Estimates, from a fitted model

# ML-estimated bulk modulus [GPa]; ML-estimated average volume per atom [Å³]; ML-estimated highest phonon frequency [wavenumbers]
Li₃C is 35 13.08 810
Ir₂₃Ge₅₀ is 170 16.32 279
LiLuPb is 56 23.0 267
InSb₁₂Ru₄ is 100 23.3 237
Mg₂Zr₃Pt₆ is 170 17.47 268
Al₀.₄₆W₀.₅₄Ge is 160 15.83 359
Sc₀.₄₃Zr₀.₅₇Cl₃.₃ is 13 27.4 389
O₄Yb₅ is 100 15.99 327
NiN₂ is 210 8.34 1133
Sr₂Os₂O₇ is 150 12.95 736
TmAlS3 is 66 21.1 448
Sb₂SO₂ is 28 18.80 580
Rb₆SiB₃₆ is 120 11.22 1195
NiCl is 32 17.87 316
Ca₅P₃H₀.₁Cl₀.₉O₁₂.₃ is 90 13.07 1265
Ti₀.₉Te₀.₁ is 110 17.82 306
BaCF₃ is 35 16.38 1223
TiC₀.₈₇₃₆N₀.₀₃₆₄ is 240 10.65 666
Ag₂BaV₂O₇ is 63 14.48 891
YAs₂ is 76 21.8 237
PrNbO₄ is 130 13.57 808
Fe₃P₀.₉S₀.₁ is 160 11.58 445
TiMn₁.₉₄S₀.₀₆ is 140 13.32 371
Fe₀.₆Ir₀.₄ is 210 13.25 255